Predictions of a model fitted to DFT for real and hypothetical materials (not simulated directly).

ML-r2SCAN+rVV10 gives the (114) surface plane of MnZrFe2 [Cmcm, no. 63] a work function φ of 3.94 eV. ML-r2SCAN gives the (101) surface of HfRh5Ge [P4/mmm] a work function φ of 4.50 eV. ML-r2SCAN gives the (210) surface plane of HfCr4Te4 [I4/m, no. 87] a work function φ of 4.13 eV. ML-r2SCAN predicts that the (0001) surface plane of YNbCu4 [P6/mmm, no. 191] has a work function φ of 2.74 eV.